Learned estimates of DFT results for materials that may not exist (not first-principles results).

When Ta on Mg's site in MgTe (space group F-43m) is calculated with an ML model of the study of a defect (r²SCAN, against HSE06's band edges, with one trapped carrier's self-interaction removed) (remark: further charges may be stable), the defect formation energy for a midgap Fermi level, minimized over the allowed atomic chemical potentials is 2.07 eV. When a neutral missing Y atom in YNi₂B₂N (space group I4/mmm) (under yttrium-rich conditions) is calculated with ML-DFT (r2SCAN), the E_form is 4.39 eV. When the scandium lithium sulfide ScLi₃S₃ (space group R3̄) is calculated with ML-DFT (r2SCAN), the valence-band hole effective mass is 0.88 m_0. We ran ML-HSE06 + SOC on ZnₓCd₁₋ₓSe (x = 0.1875)/InₓAl₁₋ₓAs (x = 0.5), coherently strained to (001)-oriented GaSb (remark: this method failed a lab check) and found that its valence band step from In₀.₅Al₀.₅As to Zn₀.₁₈₇₅Cd₀.₈₁₂₅Se is -0.67 eV. When Ge₂Si₂BrCl (space group P3̄m1) is calculated with ML-r²SCAN, averaged at 300 K, over all directions, the ⟨m_h*⟩ is 0.45 m_0. We ran ML-r²SCAN with HSE06 band edges on B on the Si site in Al₆Si₃GeSe₄ (space group Fm3̄m) (remark: further charges may be stable) and found that its transition level ε(0/-) measured from the VBM is 0.13 eV. When amorphous Ge50Sn26Al24 oxide is calculated with ML-r²SCAN+rVV10 (remark: a learned potential made the glass), the formation energy E_f is -2.01 eV/atom. When the calcium magnesium cadmium oxide CaMg₈CdO₁₀ (space group P2₁/c) is calculated with ML-r²SCANh, the high-frequency dielectric constant ε_∞ is 3.23. We ran ML-DFT (r2SCAN) on Al₃AgAs₂SO₉ (space group P3₂21) and found that its valence-band hole effective mass is 12.9 m_0. When the gallium nickel tin fluoride GaNiSnF₇ (space group Pc) is calculated with ML-r²SCAN+U, the valence-band hole effective mass is 6.5 m_0. We ran ML-DFT (r2SCAN) on the hafnium copper telluride Hf₉Cu₁₀Te₁₄ (space group P1̄) (remark: without LO-TO splitting) and found that its top zone-centre optical mode is 209 cm⁻¹. We ran ML-DFT (r2SCAN) on a (101̄0)-oriented surface of lanthanum gallium vanadium selenide La₃GaVSe₇ (space group P6₃) (from the bulk band edges) and found that its IP is 4.85 eV. We ran ML-r²SCAN+rVV10 on F-43m InSb(110) on F-43m YNiSb(110) (remark: this method failed a lab check) and found that its ideal work of separation (W_sep) is 1.78 J m⁻². When the thulium silver tungsten oxide TmAgW₂O₈ (space group C2/m) is calculated with ML-DFT (r2SCAN), the formation enthalpy is -2.49 eV/atom. We ran ML-r²SCAN+rVV10 with HSE06 band edges on the 1L-MoSSe (S side down)/IrTe₂ interface (remark: this method failed a lab check) and found that its Schottky barrier Φ_n is 0.57 eV. We ran ML-DFT (PBEsol) on the Ta-Ir compound Ta₇Ir (space group P4/mmm) and found that its electron-phonon resistivity at 300 K is 13.1 μΩ cm. We ran ML-r²SCAN+rVV10 with HSE06 band edges on a MgF₂(110)/Sr₂Ta₂O₇(010) junction and found that its valence band step from Sr₂Ta₂O₇ to MgF₂ is -2.80 eV. When K₂SrTi₁₃Ge₃O₃₄ (space group P2₁/c) is calculated with ML-DFT (r2SCAN), the formation enthalpy is -3.03 eV/atom. We ran ML-DFT (r2SCAN) on Mg₃CdCo₂Hg₂S₈ (space group P2₁) (calculated at 300 K) and found that its lattice thermal conductivity κ_l in the absence of isotopic disorder is 2.11 W/(m·K). We ran ML-r²SCAN+rVV10 with HSE06 band edges on P4/mmm FePd(001) on F-43m BP(100) (remark: this method failed a lab check) and found that its Schottky barrier Φ_n is 1.17 eV. When the (001) surface of HfNbCo2Si2 (space group P21/m) is calculated with ML-DFT (r2SCAN), the ΔE_C* (r2SCAN) is 1.16 eV. We ran ML-DFT (r2SCAN) on the Cu-Au-Ti compound CuAuTi₃ (space group P3m1) and found that its plasma frequency is 2.49 eV. We ran ML-HSE06 + SOC on GaAs₁₋ₓSbₓ (x = 0.875)/Hg₀.₁₂₅Mg₀.₈₇₅S₀.₃₁₂₅Se₀.₆₈₇₅, coherently strained to (001)-oriented InP (remark: this method failed a lab check) and found that its valence band step from Hg₀.₁₂₅Mg₀.₈₇₅S₀.₃₁₂₅Se₀.₆₈₇₅ to GaAs₀.₁₂₅Sb₀.₈₇₅ is 2.27 eV. When ThP₂O₇ (space group P2₁) is calculated with ML-r²SCANh (remark: without LO-TO splitting), the top zone-centre optical mode is 1258 cm⁻¹. When a film of Na on F-terminated diamond(110) is calculated with ML-DFT (r2SCAN), the energy per unit interface area is -5.26 J m⁻². We ran ML-HSEsol on the cobalt manganese oxide Co₃MnO₈ (space group P6₃mc) (remark: without LO-TO splitting) and found that its top zone-centre optical mode is 777 cm⁻¹. When a (001)-oriented surface of actinium aluminum chromium oxide Ac₄Al₃CrO₁₂ (space group P4/mmm) is calculated with ML-DFT (r2SCAN), the surface energy per unit area is 1.60 J m⁻². When Fm-3m Na2O(111) on I-42d ZnGeAs2(110) is calculated with ML-r²SCAN+rVV10 with HSE06 band edges, the valence band step from ZnGeAs₂ to Na₂O is -0.33 eV. We ran ML-DFT (r2SCAN) on the La-Zn-Cu-Pd compound La₂Zn₂Cu₃Pd₃ (space group R3̄m) and found that its K_0 is 100 GPa. When a (111)-oriented surface of La₁₅Ge₄P₆Pb₅ (space group Pmna) is calculated with ML-DFT (r2SCAN), the vacuum work function is 3.03 eV. We ran ML-r²SCAN with HSE06 band edges on Co on the Mg site in magnesium vanadium oxide Mg₃V₂O₈ (space group R3̄m) (remark: further charges may be stable) and found that its transition level ε(0/-) measured from the VBM is 4.28 eV. When the indium hafnium fluoride In₃HfF₇ (space group P1) is calculated with ML-r²SCAN and r²SCAN+rVV10, the high-frequency dielectric constant ε_∞ is 3.94.